Rough figures, taken from calculations and perturbed at random.

If you need the valence band offset of AlAs0.125Sb0.875 with respect to In0.8125Ga0.1875As for the interface of AlAs1−xSbx (x = 0.875) with InxGa1−xAs (x = 0.8125), strained to InAs (001), approximate HSE06 + SOC gives 0.37 eV.
The approximate r2SCAN+rVV10 number for the separation work of a film of rhombohedral GeTe(11-20) on ScNiBi(110) is about 1.5 J/m2.
According to approximate r²SCAN, the solute-vacancy binding energy (positive = attractive) for V_Cu-mediated Ag_Cu diffusion in fcc copper equals 0.12 eV.
Result for F as an interstitial at the interface of Ge on Si(110) (1.59×10¹⁴ per cm²), approximate HSE06 level, interface segregation energy E_seg with respect to bulk Ge: about -0.1 eV.
